Crystal & Theory & Remark & Formation energy E$_{f}$ [eV/atom] \\
\hline
a-Si–B–Mg–O–N (30.1 at.% Si, 9.6 at.% B, 2.1 at.% Mg, 20.9 at.% O and 37.2 at.% N) & ML-r2SCAN+rVV10 & a learned potential made the glass & -1.61 \\
a-GeSiTe (atomic ratio Ge:Si:Te = 40:19:41) & ML-r2SCAN+rVV10 & a learned potential made the glass & 0.10 \\
amorphous Y54Al21Zr15Hf10 oxide & ML-r2SCAN+rVV10 & a learned potential made the glass & -3.70 \\
amorphous Hf58Zr30N12 oxide & ML-r2SCAN+rVV10 & a learned potential made the glass & -3.54 \\
a-SbTeS (atomic ratio Sb:Te:S = 8:57:35) & ML-r2SCAN+rVV10 & a learned potential made the glass & 0.08 \\
a-Ti–Ge–Al–Zn–O (17.5 at.% Ti, 9.8 at.% Ge, 4.9 at.% Al, 2.8 at.% Zn and 64.9 at.% O) & ML-r2SCAN+rVV10 & a learned potential made the glass & -2.72 \\
amorphous Ti65Zr29Y6 oxide & ML-r2SCAN+rVV10 & a learned potential made the glass & -3.46 \\
a-NbAgSiSe (atomic ratio Nb:Ag:Si:Se = 55:14:24:7) & ML-r2SCAN+rVV10 & a learned potential made the glass & -0.23 \\
a-Si:H (48 at.% Si and 52 at.% H, mass density 1.543 g cm⁻³) & ML-r2SCAN+rVV10 & a learned potential made the glass & 0.12 \\
a-HfGaSe (atomic ratio Hf:Ga:Se = 25:21:54) & ML-r2SCAN+rVV10 & a learned potential made the glass & -1.01 \\
amorphous Ga19Ge23Se51S7 & ML-r2SCAN+rVV10 & a learned potential made the glass & -0.37 \\
a-B–Na–O (27.9 at.% B, 20.2 at.% Na and 51.9 at.% O) & ML-r2SCAN+rVV10 & a learned potential made the glass & -2.43 \\
a-Zr–Ta–Ti–Hf–O (9.9 at.% Zr, 8.6 at.% Ta, 7.3 at.% Ti, 6.1 at.% Hf and 68.1 at.% O) & ML-r2SCAN+rVV10 & a learned potential made the glass & -3.40 \\
amorphous C96Si4 at 3.284 g/cm³ & ML-r2SCAN+rVV10 & a learned potential made the glass & 0.57 \\
amorphous MgCoMoB alloy (atomic ratio Mg:Co:Mo:B = 50:14:12:24) & ML-r2SCAN meta-GGA & a learned potential made the glass & 0.10 \\
a-Zn–Ga–Sn–O (18.4 at.% Zn, 13.8 at.% Ga, 9.6 at.% Sn and 58.2 at.% O) & ML-r2SCAN+rVV10 & a learned potential made the glass & -1.77 \\
amorphous Sb36Sn28Ga22Al14 oxide & ML-r2SCAN+rVV10 & a learned potential made the glass & -1.89 \\
amorphous GaFeTi alloy (atomic ratio Ga:Fe:Ti = 82:14:4) & ML-r2SCAN meta-GGA & a learned potential made the glass & 0.09 \\
a-InS (atomic ratio In:S = 13:87) & ML-r2SCAN+rVV10 & a learned potential made the glass & -0.10 \\
amorphous Al84Si11Ba5 oxynitride with 5% N & ML-r2SCAN+rVV10 & a learned potential made the glass & -3.09 \\
amorphous CoFeB alloy (atomic ratio Co:Fe:B = 42:36:22) & ML-r2SCAN meta-GGA & a learned potential made the glass & 0.00 \\
amorphous Sb25Se75 & ML-r2SCAN+rVV10 & a learned potential made the glass & -0.06 \\
a-PTeSe (atomic ratio P:Te:Se = 11:68:21) & ML-r2SCAN+rVV10 & a learned potential made the glass & 0.11 \\
a-Si–La–Sc–O (17.5 at.% Si, 13.1 at.% La, 5.8 at.% Sc and 63.5 at.% O) & ML-r2SCAN+rVV10 & a learned potential made the glass & -3.44 \\